compound, symmetry, case, method, remark, "E_f(q = 0, E_F = E_VBM) [eV]"
CdCl8Rb6, Fm-3m, "Cl_i, optimal growth conditions for forming the defect", ML-r2SCAN with HSE06 band edges, further charges may be stable, 1.51
GeO3Zn, R3c, "Mg_Zn, optimal growth conditions for forming the defect", ML-r2SCAN with HSE06 band edges, further charges may be stable, 0.16
Hf3O8Si, C222, "Ge_Hf, optimal growth conditions for forming the defect", ML-r2SCAN with HSE06 band edges, further charges may be stable, 1.29
MgSSeZn, P3m1, "Co_Zn, optimal growth conditions for forming the defect", ML-r2SCAN with HSE06 band edges, further charges may be stable, 0.10